## monolayer WSe2 on Hf(0001)
ML-r2SCAN+rVV10 results
unrelaxed work of adhesion: 1.67 J/m^2

## TiS<sub>3</sub> monolayer in contact with Co(0001)
ML-r2SCAN+rVV10 results
unrelaxed work of adhesion: 2.47 J/m^2

## WSi<sub>2</sub>N<sub>4</sub> monolayer in contact with In(101)
ML-r2SCAN+rVV10 results
unrelaxed work of adhesion: 0.32 J/m^2

## α-In<sub>2</sub>Se<sub>3</sub> monolayer (tetrahedral In down) in contact with IrO<sub>2</sub>(110)
ML-r2SCAN+rVV10 results
unrelaxed work of adhesion: 1.08 J/m^2

## BiOI monolayer in contact with Au(110)
ML-r2SCAN+rVV10 results
unrelaxed work of adhesion: 0.52 J/m^2

## ZrS<sub>2</sub> monolayer in contact with Pd(110)
ML-r2SCAN+rVV10 results
unrelaxed work of adhesion: 1.80 J/m^2

## α-In<sub>2</sub>Se<sub>3</sub> monolayer (octahedral In down) in contact with Cd(0001)
ML-r2SCAN+rVV10 results
unrelaxed work of adhesion: 0.55 J/m^2

## MoS<sub>2</sub> monolayer in contact with NbSe<sub>2</sub>
ML-r2SCAN+rVV10 results
unrelaxed work of adhesion: 0.30 J/m^2

## WSSe monolayer (Se side down) in contact with Pd(100)
ML-r2SCAN+rVV10 results
unrelaxed work of adhesion: 1.32 J/m^2

## ZrS<sub>2</sub> monolayer in contact with NbS<sub>2</sub>
ML-r2SCAN+rVV10 results
unrelaxed work of adhesion: 0.26 J/m^2

## WSSe monolayer (Se side down) in contact with Al(110)
ML-r2SCAN+rVV10 results
unrelaxed work of adhesion: 0.48 J/m^2

## ZrSe<sub>2</sub> monolayer in contact with Ti(10-11)
ML-r2SCAN+rVV10 results
unrelaxed work of adhesion: 2.79 J/m^2